Within ML-r²SCAN, tetragonal Ni2Tl4 [P4_2] is found to have a predicted band gap of 0.00 eV.
orthorhombic Rb4IBr3 [Cmmm] was studied in ML-r2SCAN+rVV10, where its predicted band gap equals 4.50 eV.